Estimates, from a fitted model

// LaOSbS1.2Te0.8: ML-estimated band-gap energy is 1.07 electron volts